## ordered ZnTe0.25Se0.75 (space group P-43m, #215), substitutional Ti on the Zn site (TiZn), Δμ at the growth limit of lowest defect ΔHf
ML-r2SCAN+rVV10 with HSE06 band edges results
remark: further charges may be stable
E_form (EF at midgap): 1.2 eV

## Mn2Hf3S8 (space group Fm-3m, #225)
ML-GW (G0W0 from r2SCAN) results
predicted band gap: 1.8 eV

## BaZn7O8 (space group P3m1, #156), native Zn interstitial (Zn_i)
ML-HSE06 hybrid DFT results
remark: further charges may be stable
(+/0) thermodynamic transition level above the valence band edge: 2.6 eV

## monolayer GaS on an As (0001) electrode
ML-r2SCAN+rVV10 results
Wad (unrelaxed): 0.2 J/m2

## HgGa2S4 (space group Fd-3m, #227), (100) surface plane
ML-r2SCAN meta-GGA results
surface energy γ: 0.3 J/m2

## amorphous In8Si9Te83
ML-r2SCAN+rVV10 results
remark: a learned potential made the glass
E: 19 GPa

## C2H5CrN2O2S (space group P2_1/c, #14)
ML-r2SCAN+rVV10 results
effective mass of a hole (m*h): 7 mₑ

## Au3Pt6InGe2Sb6 (space group P-62m, #189), (11-20) surface plane
ML-r2SCAN meta-GGA results
r²SCAN adsorption energy of OH: -0.1 eV

## Ti3PdO4F8 (space group P2_1, #4)
ML-r2SCAN meta-GGA results
me*: 2.3 mₑ

## amorphous Mo43Zr36Si21 oxide
ML-r2SCAN meta-GGA results
remark: a learned potential made the glass
static dielectric constant ε0: 12

## Ni8Pd3Ge4 (space group P4/mmm)
ML-DFT (PBEsol) results
predicted band gap: 0.0 eV

## Y4CAs (space group C2/c, #15)
ML-r2SCAN meta-GGA results
αV/3 at 300 K: 10 10⁻⁶/K

## CaSc2Ta2N6 (space group I4/mmm)
ML-r2SCAN meta-GGA results
remark: without LO-TO splitting
highest Γ-point phonon frequency: 827 cm-1

## La13ZrSb3As5 (space group Immm, #71)
ML-r2SCAN+rVV10 results
bare plasma frequency ωpl: 1.7 eV

## ZnGeSb2 (space group P-4m2, #115)
ML-r2SCAN meta-GGA results
modulus of rigidity: 30 GPa

## SmBa3 (space group Cmcm, #63), neutral vacancy on the Ba sublattice (VBa), under barium-rich conditions
ML-r2SCAN+rVV10 results
defect formation enthalpy ΔHf: 1.1 eV